Approximate values: calculated results with some random noise added.

Modelling Be on Ga's site next to N on O's site in β-Ga2O3 (C2/m) (remark: the host may rearrange around Be_Ga–N_O(+3)) with approximate r2SCAN meta-GGA, one finds that the binding energy E$_{b}$ (Be$_\text{Ga}^{0}$ + N$_\text{O}^{3+}$ -> (Be$_\text{Ga}$-N$_\text{O}$)$^{3+}$, energy released on pairing) is about 2.2 eV.
The approximate HSE06 hybrid DFT value of the binding energy E$_{b}$ (Mg$_\text{Cu}^{0}$ + Zn$_\text{Cu}^{0}$ -> (Mg$_\text{Cu}$-Zn$_\text{Cu}$)$^{0}$, energy released on pairing) for a pair made of Mg on the Cu site and Zn on the Cu site in cuprite cuprous oxide (remark: the host may rearrange around Mg_Cu–Zn_Cu(0)) is about 1.7 eV.
If you need the binding energy E$_{b}$ (C$_\text{O}^{6+}$ + Mg$_\text{Zr}^{2-}$ -> (C$_\text{O}$-Mg$_\text{Zr}$)$^{4+}$, energy released on pairing) for C on O's site next to Mg on Zr's site in monoclinic ZrO2 (P21/c) (remark: C_O(+6) may not be converged), approximate HSE06 hybrid DFT gives 3.70 eV.
Turning to a pair made of H in an interstitial position and a native O interstitial in m-zirconia, the approximate HSE06 hybrid DFT binding energy E$_{b}$ (E$_{F}$ at the CBM, energy released on pairing) amounts to 0.0 eV.
Evaluating the binding energy E$_{b}$ (Sr$_\text{Hf}^{0}$ + Ti$_\text{Hf}^{0}$ -> (Sr$_\text{Hf}$-Ti$_\text{Hf}$)$^{0}$, energy released on pairing) for a pair made of Sr on the Hf site and Ti on the Hf site in monoclinic hafnium oxide (No. 14) (remark: the host may rearrange around Sr_Hf–Ti_Hf(0); the host may rearrange around Sr_Hf(0)) with approximate HSE06 hybrid DFT gives 0.36 eV.
